ZnSn4O9 (No. 59); ML-r2SCAN, quasi-harmonic to first order; r2SCAN-calculated average linear thermal expansivity at room temperature: 4.4 10⁻⁶/K
Hf3Y/amorphous ZrO2 gate stack, interfacial oxygen 2 nm⁻²; ML-r2SCAN meta-GGA (remark: a learned potential made the glass; this method failed a lab check); effective gate work function φ_m,eff: 3.55 eV
Ba5Si4 (No. 12); ML-r2SCAN meta-GGA; average linear thermal expansivity at room temperature: 15.4 10⁻⁶/K
CaHCl3 (Pna21); ML-r2SCAN+rVV10; electron effective mass m*: 1.07 m₀
Na2CoCl4 (Pnma); ML-r2SCAN+U; hole effective mass: 11.6 m₀
(310)-oriented Ta2K2As3 surface (No. 217); ML-r2SCAN meta-GGA; work function φ: 2.83 eV
Cd2TeSe (No. 115), calculated at 300 K; ML-r2SCAN meta-GGA; isotopically pure lattice thermal conductivity: 4.3 W/m-K
(103)-oriented Ba2NiI6 surface (No. 139), from the bulk band edges; ML-HSE06 hybrid DFT; IP: 6.49 eV
Mg2Sc2O5 (Pbam), (021) surface; ML-RPBE; adsorption energy of atomic hydrogen at the GGA-RPBE level: 0.79 eV
Zn3Te2Br2 (No. 166), substitutional aluminum on the zinc site; an ML model of the study of a defect (r2SCAN+rVV10, against HSE06's band edges, with one trapped carrier's self-interaction removed) (remark: further charges may be stable); defect formation enthalpy at mid-gap E_F under the growth conditions most favourable to the defect: 0.49 eV
Sr3GaN3(0001) covered by NbIr(101); ML-r2SCAN+rVV10 (remark: this method failed a lab check); work of separation W_sep: 2.42 J/m2
Al(111) on an Y2MoO6(100) substrate; ML-r2SCAN+rVV10 with HSE06 band edges (remark: this method failed a lab check); Schottky barrier Φ_n: 0.42 eV